Surrogate-model predictions

ML-predicted HSE06 predicts that an extra Mn atom between lattice sites and Sn at a site normally held by In on neighbouring sites in c-In2O3 has a binding energy (positive if they attract) (Sn_In(+1) + Mn_i(+3) → Sn_In–Mn_i(+4)) of -1.09 eV.

surrogate HSE06 predicts that a Ca_Ga substitution paired with an O vacancy in β-Ga2O3 (remark: shallow levels aren't counted) has a ε(+1/-1) above the valence band maximum of 3.27 eV.

ML-estimated HSE06 predicts that aluminum in place of one hafnium atom next to a Be_Zr substitution in HfZrO4 in Pc (an ordered alloy) has a binding energy evaluated at the host's own trapped hole's level of 1.03 eV.

ML-estimated HSE06 predicts that the 1NN complex of N at an interstitial site with P on the N sublattice in 2H-AlN (remark: shallow levels aren't counted) has a (0/-1) level measured from the valence band maximum of 2.93 eV.

surrogate HSE06 predicts that a nearest-neighbor pair of an Y atom occupying a Ga site and substitutional Sn on the Ga sublattice in InGaZnO4 in P2/m (an ordered alloy) has an equilibrium binding energy at the conduction band's bottom of 0.03 eV.

surrogate r2SCAN gives Ru atom at an interstitial site with charge +4 in GaN (wurtzite) a rate-limiting migration barrier of 1.94 eV.

surrogate r2SCAN predicts that Ta in interstitial configuration in the +1 charge state in ZnSe in F-43m (zinc-blende) has a long-range migration barrier of 1 eV.

surrogate HSE06 predicts that a nearest-neighbor pair of In in place of one Al atom and substitutional Hf on the Al sublattice in θ-Al2O3 (remark: shallow levels aren't counted) has a +1/-1 ionization level above the VBM of 5.5 eV.

ML-predicted r2SCAN predicts that P(i) in the +1 charge state in HfSiO4 (zircon-type) has a kinetic barrier to long-range diffusion of 1.15 eV.

ML-predicted HSE06 predicts that substitutional Mg on the Hf site directly beside an interstitial O atom in monoclinic HfO2 in P21/c (remark: shallow levels aren't counted) has a transition level for +1/0 relative to the VBM of 0.83 eV.

ML-HSE06 predicts that a complex of the K_i defect and C occupying one O site at nearest-neighbour separation in wurtzite BeO has a binding energy evaluated at mid-gap of 2.22 eV.

surrogate HSE06 predicts that H on Si's site next to interstitial H in silicon has a Fermi-level-dependent binding energy at the conduction band's bottom of 1.21 eV.

estimated HSE06 predicts that S on the C sublattice with the F-on-C substitution as its nearest neighbour in 4H-SiC (remark: shallow levels aren't counted) has a 0/-1 level, VBM-referenced of 3.08 eV.

estimated HSE06 gives the first-neighbour pair formed by interstitial Li and substitutional Ti on the Zr site in monoclinic ZrO2 a binding energy with pair and constituents neutral of 2.03 eV.

ML-HSE06 gives Hf on Si's site next to Te on O's site in alpha-quartz SiO2 in P3221 a binding energy when E_F lies at the conduction band's bottom of 1.19 eV.

estimated HSE06 predicts that F on As's site next to interstitial H in zinc-blende GaAs has a binding energy (positive if they attract) (between neutral defects) of 2.13 eV.

ML-HSE06 gives the Be_La-N_i complex in hexagonal La2O3 a fixed-charge binding energy for Be_La(-1) + N_i(+3) → Be_La–N_i(+2) of 2.31 eV.

ML-estimated HSE06 predicts that interstitial H next to interstitial N in tetragonal GeO2 has a binding energy (positive if they attract) (H_i(+1) + N_i(+3) → H_i–N_i(+4)) of -0.58 eV.

ML-predicted HSE06 gives the Na_B-Si_B pair in bulk hexagonal BN (remark: shallow levels aren't counted) an energy of the +1/0 transition below the conduction band bottom of 4.25 eV.

ML-estimated HSE06 predicts that interstitially diffusing Br [-1] in YOF in R-3m (rhombohedral) has a migration barrier of 1.25 eV.

ML-HSE06 gives the Zn vacancy as a nearest neighbour of substitutional Nb on the Zn site in wurtzite ZnO (remark: shallow levels aren't counted) a E(+1/0) − E_VBM of 2.44 eV.

surrogate r2SCAN gives Mn(i)^+3 in bixbyite Sc2O3 a migration barrier of 1.33 eV.

estimated HSE06 gives a complex of a Sn_Y substitution and Zr on the Y site in bixbyite Y2O3 a charge-neutral pair binding energy of 2.14 eV.

surrogate HSE06 predicts that Ca replacing a La atom next to substitutional Li on the La sublattice in rhombohedral LaAlO3 has a binding energy (positive if they attract) (Ca_La(-1) + Li_La(-2) → Ca_La–Li_La(-3)) of -0.18 eV.

estimated r2SCAN predicts that In in interstitial configuration in charge state +1 in ZnTe in F-43m (zinc-blende) has a kinetic barrier to long-range diffusion of 1.04 eV.

surrogate HSE06 gives the C_Ca-V_Ca pair in fluorite CaF2 a complex binding energy, C_Ca(0) + v_Ca(-2) → C_Ca–v_Ca(-2) of 0.59 eV.

ML-estimated HSE06 predicts that a nearest-neighbor pair of titanium at a copper site and substitutional fluorine on the oxygen sublattice in Cu2O in Pn-3m has a binding energy of the +2 complex of -0.56 eV.

ML-estimated HSE06 gives an interstitial Co atom with one Cr atom in an interstitial position as its nearest neighbour in tungstenite (WS2) in P63/mmc an energy released by the reaction Co_i(0) + Cr_i(0) → Co_i–Cr_i(0) of 0.47 eV.

surrogate HSE06 gives Sn on Sr's site next to interstitial Cr in tetragonal SrTiO3 (remark: shallow levels aren't counted) a +4/+3 charge-state transition energy above the VBM of 2.07 eV.

ML-estimated HSE06 predicts that the Al_Sn-Na_Sn complex in alpha-SnO (remark: shallow levels aren't counted) has a 0/-2 transition level relative to the CBM (downward) of 0.07 eV.

ML-predicted r2SCAN predicts that the Si interstitial, q = +2 in CdTe in F-43m (zinc-blende) has a diffusion barrier of 0.67 eV.

estimated HSE06 predicts that a complex of Zn in place of one Mg atom and a V_O vacancy in rock-salt MgO has a binding energy of the pair in charge state 0 of 0.76 eV.